Estimates for ideal, clean interfaces

| crystal | functional | ideal work of separation (W_sep) [J/m^2] |
|---|---|---|
| Mg(101̄0)/TaSi₂(0001) | estimated r2SCAN+rVV10 | 2.1 |